Ti<sub>3</sub>SiC<sub>2</sub>/ZnO(10-10) interface by ML-r2SCAN with HSE06 band edges (remark: this method failed a lab check) → barrier height Φ<sub>Bn</sub> -0.24 eV
YAg/diamond(100) interface by ML-r2SCAN with HSE06 band edges (remark: this method failed a lab check) → barrier height Φ<sub>Bn</sub> 4.45 eV
W<sub>5</sub>Si<sub>3</sub>/InGaAs<sub>2</sub>(001) interface by ML-r2SCAN with HSE06 band edges (remark: this method failed a lab check) → barrier height Φ<sub>Bn</sub> -0.03 eV
RhSb/c-BN(001) interface by ML-r2SCAN with HSE06 band edges (remark: this method failed a lab check) → barrier height Φ<sub>Bn</sub> 3.45 eV
TaNi<sub>3</sub>/diamond(110) interface by ML-r2SCAN with HSE06 band edges (remark: this method failed a lab check) → barrier height Φ<sub>Bn</sub> 4.42 eV
NbCrN/O-terminated diamond(100) interface by ML-r2SCAN with HSE06 band edges (remark: this method failed a lab check) → barrier height Φ<sub>Bn</sub> 3.31 eV
LaZn/InP(100) interface by ML-r2SCAN with HSE06 band edges (remark: this method failed a lab check) → barrier height Φ<sub>Bn</sub> -0.01 eV
Er<sub>3</sub>Si<sub>5</sub>/ZnO(10-10) interface by ML-r2SCAN with HSE06 band edges (remark: this method failed a lab check; 4f levels left out) → barrier height Φ<sub>Bn</sub> -0.40 eV
ZrRu<sub>2</sub>/GaN(10-10) interface by ML-r2SCAN with HSE06 band edges (remark: this method failed a lab check) → barrier height Φ<sub>Bn</sub> 0.93 eV
VCoSi on Si(111) by ML-r2SCAN with HSE06 band edges (remark: this method failed a lab check) → barrier height Φ<sub>Bn</sub> 0.52 eV
ScRe<sub>2</sub>/4H-SiC(000-1) interface by ML-r2SCAN with HSE06 band edges (remark: this method failed a lab check) → barrier height Φ<sub>Bn</sub> 1.07 eV
ScNi/GaN(10-10) interface by ML-r2SCAN with HSE06 band edges (remark: this method failed a lab check) → barrier height Φ<sub>Bn</sub> 0.68 eV
VH<sub>2</sub>/N-terminated diamond(100) interface by ML-r2SCAN with HSE06 band edges (remark: this method failed a lab check) → barrier height Φ<sub>Bn</sub> 3.22 eV
TaMoN on AlN(0001) by ML-r2SCAN with HSE06 band edges (remark: this method failed a lab check) → barrier height Φ<sub>Bn</sub> 2.77 eV
TiIr<sub>3</sub>/BP(110) interface by ML-r2SCAN with HSE06 band edges (remark: this method failed a lab check) → barrier height Φ<sub>Bn</sub> 1.34 eV
Ni<sub>2</sub>Si/O-terminated diamond(111) interface by ML-r2SCAN with HSE06 band edges (remark: this method failed a lab check) → barrier height Φ<sub>Bn</sub> 3.29 eV